According to ML-r2SCAN with HSE06 band edges, the N_O defect in CaSiO3 [C2/c, #15] (at the defect's most favorable μ limit) (remark: further charges may be stable) has a formation energy in the +1 charge state with the Fermi level at the valence band maximum of 1.36 eV.
At the ML-r²SCAN level, Mg(OH)Cl [P6_3/m, #176] (at T = 300 K) shows a τ_median of heat-conducting phonons of 4.2 ps.
According to ML-r²SCAN, LaNb9Zn2Mo7Pt [Cmcm, #63] has a r.m.s. Fermi speed of 3.47 ×10⁵ m/s.
At the ML-HSE06 level, the (100) face of C6H4Ag2N4 [P2_1/c, #14] (from the bulk band edges) shows an EA of 2.35 eV.
According to ML-HSE06, InUCl6 [C2/m, #12] has a predicted smallest valence-to-conduction band separation at the same k-point of 2.00 eV.
According to ML-r²SCAN, Li4NiCu22 [F-43m, #216] has a magnetic moment per atom of 0.000 μB per atom.
At the ML-r²SCAN level, ScCo6Al5 [Cmmm, #65] shows a total solar absorptance of an opaque surface of 48.8 %.
According to ML-r²SCAN, Hf16Ta3Fe12Pd3 [P-6m2, #187] has an absorption cross section per unit volume of a small sphere in water from 400 to 700 nm of 12.6 μm²/μm³.
At the ML-r2SCAN + spin-orbit coupling level, PtSb4Si4Te11 [P-62c, #190] shows an energy separation of the spin-split valence bands of 53.99 meV.
At the ML-r²SCAN level, Sn8Ir [I4/mmm, #139] shows a spectral width of the hyperbolic regime of 0.000 eV.
At the ML-r²SCAN level, SrMgSn [P6_3mc, #186] shows a specific heat at constant volume at 298 K of 0.313 J/(g K).
At the ML-r²SCAN level, AgMg2InS4 [I-42m, #121] shows an elastic constant C11 of 75 GPa.